Properties predicted by machine learning for possibly hypothetical materials.

ML-r²SCAN+rVV10 gives melt-quenched amorphous ZnO-SnO2-ZrO2-In2O3 (37 mol% SnO2, 14.8 mol% ZrO2 and 5.8 mol% In2O3, balance ZnO) (remark: a learned potential made the glass) an elastic modulus (E) of 116 GPa.
ML-r²SCAN+rVV10 with HSE06 band edges gives P4/mmm TiAlN2(001) [rock salt (100)] on I-42d ZnSiAs2(100) (remark: this method failed a lab check) a Schottky barrier to the conduction band of 1.11 eV.
ML-r²SCAN gives the (1 0 3) facet of tetragonal Sr2Ca2Zn3P3H5 (P4/nmm) an E_surf of 0.65 J/m2.
ML-r²SCAN predicts that the (11-20) facet of rhombohedral CaIn2TiO6 (R3) has an E_surf of 1.26 J/m2.